Surrogate-model predictions

Crystal & Functional & Remark & Ideal work of separation [J/m2] \\
\hline
ZrTe (10-11) (P-6m2)/BaBr₂ (001) (Pnma) & ML-estimated r2SCAN+rVV10 & this method failed a lab check: work of separation & 0.7 \\
P4/mmm CoPt(001) on I4/mmm La2BiO2(101) & ML-estimated r2SCAN+rVV10 & - & 2.1 \\